| crystal | space group | case | theory | remark | result |
|---|---|---|---|---|---|
| trigonal GeSbTe2I | P321 | - | ML-r²SCAN+rVV10 | - | hole effective mass mh* 0.42 m0 |
| indium phosphide (100) with a copper aluminum disulfide (110) overlayer | - | - | ML-r²SCAN+rVV10 with HSE06 band edges | - | Ev(CuAlS2) - Ev(InP) -0.45 eV |
| amorphous Ni67Al23Ti10 oxide | - | - | ML-r²SCAN+rVV10 | a learned potential made the glass | energy of formation -2.22 eV/atom |
| Bi2Se3O10 (100) with a magnesium telluride (10-10) overlayer | - | - | ML-r²SCAN+rVV10 with HSE06 band edges | - | Ev(MgTe) - Ev(Bi2Se3O10) 2.64 eV |
| tetragonal AuAlSiS4 | I-4 | Au monovacancy | ML-DD-RSH-CAM | further charges may be stable | acceptor ionization energy (0/−) 0.46 eV |
| amorphous W71Sb16Ge13 oxide | - | - | ML-r²SCAN+rVV10 | a learned potential made the glass | density 5.34 g/cm3 |
| 1L zirconium trisulfide on a zirconium ditelluride electrode | - | - | ML-r²SCAN+rVV10 with HSE06 band edges | this method failed a lab check | barrier height ΦBn 0.36 eV |
| ScRh3 (100)/beryllium carbide (111) | - | - | ML-r²SCAN+rVV10 | this method failed a lab check | ideal work of separation (W_sep) 2.63 J/m2 |
| Mg2FeMn2N2 | Cmce | (010) surface | ML-r2SCAN meta-GGA | - | work function φ 3.11 eV |
| amorphous AlTeLaOxNy (Al:Te:La = 53:41:6, O:N = 64:36) | - | - | ML-r2SCAN meta-GGA | a learned potential made the glass | predicted band gap including tail states 2.09 eV |
| orthorhombic TaSi (210) | Pnma | - | ML-r2SCAN meta-GGA | - | work function φ 4.39 eV |
| orthorhombic Sm6O5F8 | C222 | - | ML-HSE06 hybrid DFT | 4f levels left out | predicted bandgap 6.38 eV |
| Sr3CdSe2S2 | P4/mmm | - | ML-r²SCAN+rVV10 | - | incompressibility 53 GPa |
| Si0.125Ge0.875/Si0.875Ge0.125 interface on a (001) Si0.75Ge0.25 substrate | - | - | ML-HSE06+SOC | this method failed a lab check | Ev(Si0.125Ge0.875) - Ev(Si0.875Ge0.125) 0.73 eV |
| monoclinic Cd3Ga2Te6 | C2 | Sr replacing Cd | ML-r²SCAN+rVV10 with HSE06 band edges | further charges may be stable | E(+/0) - E_VBM 0.04 eV |
| Sm4Cu6GeAs3Pt2 | P3m1 | (10-10) surface | ML-r2SCAN meta-GGA | - | work function φ 3.46 eV |
| fcc Li | - | dilute limit of P doping | ML-r2SCAN meta-GGA | - | enthalpy of dissolution of the solute from its elemental form -2.25 eV |
| nickel ditelluride (0001) on a CdZnTe2 (100) [zincblende (110)] substrate | - | - | ML-r²SCAN+rVV10 with HSE06 band edges | this method failed a lab check | barrier height ΦBn 0.91 eV |
| tetragonal KCo2P2 | I4/mmm | - | ML-r2SCAN meta-GGA | - | E_f -0.59 eV/atom |
| rhombohedral MgTi3Pt4 (0001) | R-3m | - | ML-RPBE | - | H adsorption energy (RPBE) -0.05 eV |
| amorphous Ta0.66Ge0.34O2.33 | - | - | ML-r²SCAN with HSE06's shift | a learned potential made the glass; this method failed a lab check | predicted optical band gap (Tauc) 4.90 eV |
| tetragonal Ba2AsH2 | I4/mmm | - | ML-r²SCAN+rVV10 | - | E_f -0.88 eV/atom |
| rhombohedral Ni6Ga2O9 | R-3 | - | ML-HSE06 hybrid DFT | - | electronic part of the relative permittivity (εel) 4.42 |
| trigonal Li2InO2F | P-3m1 | - | ML-r²SCAN+U | - | conduction-band effective mass 0.44 m0 |